In place of calculations or measurements, all entries below give a machine-learned model's estimate of what the named method would yield. Some random noise has been added.

[surrogate HSE] The defect-defect binding energy for a complex of one gold atom adsorbed on the sheet and barium on the W sublattice at nearest-neighbour separation in single-layer WS2 (remark: all defects neutral) is about 0.96 eV.
For reference, the surrogate r²SCAN interface segregation energy (referenced to the dopant inside the semiconductor, negative if the best interface site attracts it) for the Au_i defect where Mn5Ge3 meets SiGe(110) (remark: an idealized interface) is about -3.3 eV.
Evaluating the binding energy (positive if they attract) (between neutral defects) for the Pd<sub>i</sub>-As<sub>Ge</sub> complex in germanium (Ge) with surrogate HSE gives 0.5 eV.
For a system consisting of the complex formed by a substitutional vanadium atom and a substitutional lithium atom in diamond cubic Si (Fd$\bar{3}$m), the surrogate HSE binding energy (positive = bound) for neutral pair from neutral constituents is 2.84 eV.
What does surrogate HSE give for the pairing energy (positive if bound) for neutral defects of the Ni_{Zn}–Cr_{i} pair in zincblende zinc selenide? about 2.3 eV.
Based on surrogate HSE, the interstitial detachment energy (cost of moving the added interstitial far from the cluster, all species neutral) for the complex formed when interstitial cobalt joins a vacant site bordered by two Si in substitutional positions in Ge is estimated at 4.09 eV.
